Estimates, from a fitted model

Sb4I5 has a room-temperature ML-estimated bandgap of 1.49 eV.
The ML-estimated E_g exhibited by NaTlTe2 is 0.25 eV.
Importantly, the ML-estimated forbidden gap of Cs2Hg3Ge2O8 is 3.77 eV.
Reminder to self: ML-estimated bandgap of K2BaSnS4 = 3.24 electron volts.
Cu3SbRh0.02S3.98 datasheet
ML-estimated band gap energy (typ.): 0.74 electronvolts
Furthermore, KPrGe0.85Sn0.15Se4 exhibits an ML-estimated band gap of 2.77 eV.
The ML-estimated bandgap of La2Nd2GeO8 is generally given as 4.83 electron volts.
In Rb2Li3Eu3Bi3S10 the ML-estimated E_g is 1.8 electron volts at room temperature.
Ba2Sn4O9F2    ML-estimated band gap    3.7 eV
Eu0.9Sr0.1In2As2    ML-estimated band gap E_g    0.18 eV
Worth remembering: RbHSe has an ML-estimated fundamental gap of 3.7 eV.
Similarly, the ML-estimated energy gap of CsGe0.13Sn0.87I3 is 1.31 eV.
At ambient conditions the ML-estimated bandgap of OsSn0.7In0.3S is 1.1 eV.